Wherever a method is named below, the value is a machine-learned estimate of what it would give, not a calculation or measurement. Some random noise has been added.

Evaluating the binding energy for a single H interstitial directly beside the Bi-on-Si substitution in Si (remark: all defects neutral) with surrogate HSE06 gives 0.6 eV.
Using surrogate HSE06, we find that the defect-defect binding energy for one Na atom in place of a host Ge atom and Ba occupying one Si site side by side in SiGe (F-43m) (remark: all defects neutral) is about 3.22 eV.
For the Ru(0001)/MoO2(010) (tugarinovite structure) interface after the addition of Al at 2.5 atoms per nm² (remark: this method has passed no lab check, and failed one on pairs that react), the relaxed work of adhesion expected from surrogate r2SCAN+rVV10 is about 2.9 J/m2.
Modelling substitutional Bi on the Si site at the interface of ZrPt3 on SiGe(001) (remark: an idealized interface) with surrogate r2SCAN, one finds that the segregation energy (negative when the best interface site is more stable than a site inside the semiconductor) is -0.18 eV.
According to surrogate r2SCAN+rVV10, the work of adhesion (energy per area to part the interface into relaxed surfaces, leaving the impurity where the energy is lower) for an overlayer of Mo(110) on NbB(111) (CrB structure) with 1.4e15 atoms/cm² of O at the buried interface (remark: this method has passed no lab check, and failed one on pairs that react) equals about 2.49 J/m2.
With the surrogate HSE06 functional, the binding energy (cost of moving the two defects far apart, all species neutral) for an empty O lattice site and the Se-on-O substitution on neighbouring sites in ZnO works out to -0.3 eV.
The surrogate r2SCAN prediction for the interface segregation energy of substitutional Sb in the interfacial region of HfIr3/SiGe(110) (remark: an idealized interface) is -0.9 eV.
Result for the first-neighbour pair formed by a single Mn atom replacing Al and Na at an interstitial site in θ-Al2O3, surrogate HSE06 level, neutral-pair binding energy: about 1.3 eV.
For the Ni interstitial at an interface site in the NbPtSi/Ge(001) stack (remark: an idealized interface), surrogate r2SCAN gives the segregation energy per atom (most stable interface position minus a position inside the semiconductor) as about -1.95 eV.
The surrogate HSE06 prediction for the binding energy (neutral pair relative to its separate neutral parts, positive if bound) of a complex of H on the Ge sublattice and the S_i defect at nearest-neighbour separation in SiGe (F-43m) is about 3.7 eV.
The surrogate r2SCAN prediction for the work of separation after relaxation of the Au(001)/Y2SiO5(-111) (X2 oxyorthosilicate structure) boundary decorated with 9.2 atoms/nm² of Cl (remark: not checked against measurements) is 0.5 J/m².
Next is Er3Si5 (AlB2 type with ordered vacancies) on Ge(110) with Mn at an interstitial site at the interface (remark: an idealized interface), where surrogate r2SCAN puts the segregation energy (energy change on moving the dopant from inside the semiconductor to its most stable interface site) at about -3.28 eV.
Estimated binding energy (drop in energy from two distant neutral defects to one neutral pair) for a complex of Ru occupying one Si site and an interstitial Au atom at nearest-neighbour separation in hafnon, HfSiO4 (surrogate HSE06): 1.7 eV.
